# Neural-network predictions for real and hypothetical materials (not calculations)

Q: What does ML-HSE06 + spin-orbit coupling give for the interface of In₀.₄₃₇₅Ga₀.₅₆₂₅As₀.₅₆₂₅P₀.₄₃₇₅ with In₀.₁₂₅Al₀.₈₇₅As₀.₉₃₇₅Sb₀.₀₆₂₅, (001) orientation, at the in-plane lattice constant of InAs (remark: this method failed a lab check)?
A: The conduction band offset (second layer relative to the first layer) is 0.61 eV.

Q: What does ML-HSE06 + spin-orbit coupling give for the interface of GaAs with Al₀.₇₅In₀.₂₅P, (001) orientation, at the in-plane lattice constant of Al₀.₅Ga₀.₅P (remark: this method failed a lab check)?
A: The conduction band offset (second layer relative to the first layer) is -0.40 eV.